Estimated by a model fitted to DFT

Crystal & Theory & Remark & Work of separation [J/m²] \\
\hline
LaZn$_{5}$ (11$\bar{2}$1) grown on Si$_{2}$N$_{2}$O (110) & ML-r²SCAN+rVV10 & this method failed a lab check: work of separation & 2.17 \\
ThGe (100) grown on SnO$_{2}$ (100) & ML-r²SCAN+rVV10 & this method failed a lab check: work of separation & 1.86 \\
Ir (100) grown on Ac (111) & ML-r²SCAN+rVV10 & - & 4.41 \\
CoPt (100) grown on Cu$_{3}$Sn (100) & ML-r²SCAN+rVV10 & - & 3.22 \\
hexagonal NbN (10$\bar{1}$1) grown on La$_{2}$BiO$_{2}$ (103) & ML-r²SCAN+rVV10 & - & 2.01 \\
Mo (110)/NiSi (011) stack & ML-r²SCAN+rVV10 & this method has passed no lab check, and failed one on pairs that react & 4.01 \\
ZrS (001) grown on V$_{3}$Si (100) & ML-r²SCAN+rVV10 & - & 2.22 \\
InGaO$_{3}$ (0001) grown on Xe (111) & ML-r²SCAN+rVV10 & - & 0.17 \\
Pmn21 Ag3AsS4(010) on Pnnm Bi2O2S(110) & ML-r²SCAN+rVV10 & - & 0.45 \\
P6/mmm LaGa2(10-12) on P21212 Pd7Se4(010) & ML-r²SCAN+rVV10 & - & 2.76 \\
P63/mmc VP(10-10) on P4132 Nb3Al2C(100) & ML-r²SCAN+rVV10 & - & 3.17 \\
PdHg (101) grown on ZrSiSe (001) & ML-r²SCAN+rVV10 & - & 0.73 \\
TaAs (103) grown on Ni$_{2}$Ge (100) & ML-r²SCAN+rVV10 & - & 2.25 \\
Pnma PdSi(101) on I4/mmm TiH2(101) & ML-r²SCAN+rVV10 & - & 1.97 \\
Ni$_{3}$P (110) grown on BaO (100) & ML-r²SCAN+rVV10 & this method failed a lab check: work of separation & 1.05 \\
Hf$_{3}$Al$_{3}$C$_{5}$ (0001) grown on hexagonal BN (0001) & ML-r²SCAN+rVV10 & this method failed a lab check: work of separation & 0.42 \\
AgMg (110)/CdF$_{2}$ (110) stack & ML-r²SCAN+rVV10 & this method failed a lab check: a work of adhesion's change between two substrates & 1.98 \\
C2/m Pt3Si(10-1) on C2/c BiO2(100) & ML-r²SCAN+rVV10 & this method failed a lab check: work of separation & 1.56 \\
P21/m MoTe2(001) on I41/amd Sn(100) & ML-r²SCAN+rVV10 & - & 0.45 \\
Ni (100) grown on CaAg (010) & ML-r²SCAN+rVV10 & - & 2.64 \\
In (110) grown on AuZn (110) & ML-r²SCAN+rVV10 & - & 1.55 \\
LaZn (110) grown on Cs$_{2}$HgO$_{2}$ (001) & ML-r²SCAN+rVV10 & this method failed a lab check: work of separation & 1.23 \\
R-3 NaBiO3(0001) on R-3 La4Ti3O12(01-12) & ML-r²SCAN+rVV10 & - & 1.41 \\
RuAl(110) on BeO(10−10) (wurtzite structure) & ML-r²SCAN+rVV10 & this method failed a lab check: a work of adhesion's change between two substrates & 1.01 \\
LaRh$_{2}$ (111) grown on Lu (0001) & ML-r²SCAN+rVV10 & - & 2.98 \\
SrTl (100) grown on SiC (100) [F$\bar{4}$3m] & ML-r²SCAN+rVV10 & this method failed a lab check: work of separation & 3.27 \\
LaOS (110) grown on CaO$_{2}$H$_{2}$ (0001) & ML-r²SCAN+rVV10 & - & 0.76 \\
PtP$_{2}$ (100) grown on BaZnF$_{4}$ (010) & ML-r²SCAN+rVV10 & - & 0.44 \\
P-31m BaSb2O6(10-11) on Pca21 ZrO2(110) & ML-r²SCAN+rVV10 & - & 1.76 \\
Nb$_{3}$Pt (100) grown on Cu$_{3}$Au (100) & ML-r²SCAN+rVV10 & - & 4.21 \\
NiTe$_{2}$ (0001) grown on Pt$_{3}$Ge$_{2}$ (100) & ML-r²SCAN+rVV10 & - & 1.76 \\
Mo$_{3}$Ge (110) grown on Nb$_{5}$Ge$_{3}$ (110) & ML-r²SCAN+rVV10 & - & 4.86 \\